Calculated results with some random noise added

InGaZnO4 (space group P2/m), Sn in place of one In atom next to a vacant Ga site, an ordered alloy / approximate HSE06 (remark: Sn_In–v_Ga(+2) can rearrange into a lower defect; the host may rearrange around Sn_In–v_Ga(+2); the host may rearrange around v_Ga(0); v_Ga can rearrange into a lower defect) / binding energy (positive if they attract) (Sn_In(+1) + v_Ga(0) + h⁺ → Sn_In–v_Ga(+2)) 0.75 eV
polar orthorhombic HfO2, substitutional fluorine on the oxygen sublattice next to an oxygen atom at an interstitial site / approximate HSE06 (remark: the host may rearrange around F_O–O_i(+2); the host may rearrange around F_O–O_i(+1)) / +2/+1 thermodynamic level below the CBM 5.68 eV
c-Si, Ga occupying one Si site paired with one Se atom in place of a host Si atom at nearest-neighbour distance / approximate HSE06 / binding energy (positive if they attract) (Fermi level at the valence band's top) 1.59 eV
quartz-type GeO2, Pd_int in the +2 charge state / approximate HSE06 / rate-limiting migration barrier (along [0 0 1]) 0.22 eV
A-type La2O3, interstitial H adjacent to one O atom in an interstitial position / approximate HSE06 / binding energy in the neutral charge state 2.41 eV
zircon-type HfSiO4, N_O-Y_Hf complex / approximate HSE06 / charge-neutral pair binding energy 1.3 eV
alpha-GaN, complex of C at a Ga site and a Zn_Ga substitution / approximate HSE06 / ε(+1/0) − E_V 1.37 eV
α-Al2O3 (space group R-3c), C on O's site next to F on O's site / approximate HSE06 (remark: C_O–F_O(-1) has rearranged away from the named sites) / binding energy (positive if they attract) (C_O(-2) + F_O(+1) → C_O–F_O(-1)) 1.36 eV